These calculated values have been blurred a little, so none is exact.

For the (+1/0) CTL above the VBM for a nearest-neighbor Zn_Ga–F_O pair in beta-Ga2O3, the approximate PBE0 value is 1.25 eV.
What does approximate PBE0 give for the (0/-2) CTL above the VBM of Ge on Al's site next to Mg on Al's site in wurtzite AlN (P63mc)? about 5.91 eV.
Note that the approximate PBE0 (+3/0) CTL above the VBM for a nearest-neighbor C_O–Al_Hf pair in HfZrO4 (Pc, no. 7, chemically ordered alloy) is 3.49 eV.
Entry for a nearest-neighbor Zn_Ga–Ca_Ga pair in beta-Ga2O3: approximate PBE0 (-1/-2) CTL above the VBM = 1.86 eV.
What does approximate PBE0 give for the (+2/+1) CTL above the VBM of a nearest-neighbor Y_Hf–Al_Hf pair in polar orthorhombic HfO2 (Pca21, no. 29) (remark: the host may rearrange around Al_Hf–Y_Hf(+2); the host may rearrange around Al_Hf–Y_Hf(+1))? about 0.7 eV.
For a nearest-neighbor W_Hf–La_Zr pair in HfZrO4 (Pc, no. 7, chemically ordered alloy) (remark: some electrons of La_Zr–W_Hf(-5) may be the host's own; La_Zr–W_Hf(-5) may not be converged; La_Zr–W_Hf(-7) may not be converged; some electrons of La_Zr–W_Hf(-7) may be the host's own; the host may rearrange around La_Zr–W_Hf(-7)), approximate HSE gives the (-5/-7) CTL above the VBM as about 5.67 eV.
Property: (+1/0) CTL above the VBM; system: a nearest-neighbor Y_Al–N_O pair in sapphire (Al2O3); approximate r²SCAN value: about 0.66 eV.
